Crystal & Symmetry & System & Functional & Remark & Result \\
\hline
MoN/InGaP$_2$(001) metal-semiconductor junction & - & - & ML-DFT-r2SCAN & - & interface energy E$_{int}$ -2.26 J m⁻² \\
Sn7Ru4S19 & C2/m & at 300 K & ML-DFT-r2SCAN & - & phonon thermal conductivity of the isotopically pure crystal 6.4 W/(m·K) \\
Li$_2$La$_4$NiRh & C2/m, #12 & - & ML-DFT-r2SCAN & - & intrinsic resistivity at 300 K 79 μΩ-cm \\
Ba3LaGaS6 & R-3c & - & ML-r2SCAN+rVV10 & - & shear modulus μ 28.6 GPa \\
Cs$_3$SbO$_3$ & P2$_1$3, #198 & - & ML-DFT-HSE06 & - & estimated band gap 4.19 eV \\
amorphous SiO$_2$/HfO$_2$ stack with an oxide layer whose cations are 75% titanium and 25% zirconium & - & - & ML-DFT-r2SCAN & a learned potential made the glass; this method failed a lab check; the HfO2 is largely crystalline & ΔVt -0.066 V \\
NaCl(100) with a TlSbTe$_2$(11$\bar{2}$0) overlayer & - & - & ML-r2SCAN+rVV10 with HSE06 band edges & - & VBO (TlSbTe$_2$ − NaCl) 3.29 eV \\
Bi$_4$Zr$_3$O$_{12}$ & Pc, #7 & neutral O-site vacancy, O-rich growth conditions & ML-DFT-r2SCAN & - & formation enthalpy 3.85 eV \\
85.1MgO·14.9Ga$_2$O$_3$ glass & - & - & ML-r2SCAN+rVV10 & a learned potential made the glass & E$_{form}$ -2.60 eV per atom \\
Ag(111) on hexagonal GaN(10$\bar{1}$0) & - & - & ML-r2SCAN+rVV10 with HSE06 band edges & this method failed a lab check & n-type Schottky barrier 1.41 eV \\
Cd$_4$NiSe$_5$ & I$\bar{4}$, #82 & - & ML-r2SCAN+rVV10 & - & electron effective mass m* 0.54 m_0 \\
Hf2N2Te & P42/nmc & - & ML-DFT-HSE06 & - & estimated band gap 1.36 eV \\